Estimates for ideal, clean interfaces

When P63mc CdS(0001)B on Pnnm CaBr2(100) is calculated with estimated r2SCAN+rVV10, the work of separation is 0.5 J/m².

We ran estimated r2SCAN+rVV10 on P6₃/mmc TiSe(101̄0) deposited on P2₁/c HfO₂(111̄) (remark: this method failed a lab check: work of separation) and found that its work of separation is 1 J/m².

We ran estimated r2SCAN+rVV10 on I-4 Zr3Te(110) on Pm-3m CsPbCl3(110) (remark: this method failed a lab check: work of separation) and found that its work of separation is 1.7 J/m².

When Pm3̄n V₃Ge(100) deposited on R3̄c ZnCO₃(101̄4) is calculated with estimated r2SCAN+rVV10 (remark: this method failed a lab check: work of separation), the work of separation is 1.2 J/m².

We ran estimated r2SCAN+rVV10 on P-6m2 MoP(10-11) on P63mc ZnO(0001)A (remark: this method failed a lab check: work of separation) and found that its work of separation is 2.3 J/m².

When I41/amd YSi2(001) on Pbca ZnSb(010) is calculated with estimated r2SCAN+rVV10 (remark: this method failed a lab check: work of separation), the work of separation is 1.2 J/m².

We ran estimated r2SCAN+rVV10 on Fd3̄m YIr₂(111) deposited on Fm3̄m Co(100) and found that its work of separation is 3.5 J/m².

We ran estimated r2SCAN+rVV10 on P6̄m2 MoP(101̄1) deposited on R3̄m Ca₂PI(0001) (remark: this method failed a lab check: work of separation) and found that its work of separation is 0.5 J/m².

When Pnma Ru₂Si(001) deposited on I4/mmm La₂O₂Te(102) is calculated with estimated r2SCAN+rVV10 (remark: this method failed a lab check: work of separation), the work of separation is 1.2 J/m².

We ran estimated r2SCAN+rVV10 on Ia3̄ Sc₂O₃(100) deposited on Fm3̄m PbSe(100) and found that its work of separation is 1.1 J/m².

We ran estimated r2SCAN+rVV10 on F4̄3m ScNiSb(110) deposited on I4̄2m NiSi₃P₄(100) and found that its work of separation is 1.8 J/m².

When Ga(010) on Mo2B(101) (CuAl2 structure) is calculated with estimated r2SCAN+rVV10 (remark: this method has passed no lab check, and failed one on pairs that react), the work of separation is 3.6 J/m².